Compound  Space group  Case  Theory  Remark  Result
orthorhombic samarium orthoaluminate  -  (010) facet  an ML model of the study of adsorption in HSE06+D4 (starting from r2SCAN's structures)  -  HSE06-D4 adsorption energy of OH 0.83 eV
vanadium monoboride (101)–copper(001) interface  -  -  ML-r2SCAN+rVV10  this method failed a lab check  interfacial cleavage energy 3.66 J/m²
hexagonal Ag2 Cu1 Se4 Ta1  P63/mcm  (10-10) facet  ML-r²SCAN  -  ionization potential 5.24 eV
orthorhombic Cu1 Rb1 Se4 Sm2  Cmcm  (001) facet  ML-r2SCAN+rVV10  -  specific surface energy 0.59 J/m²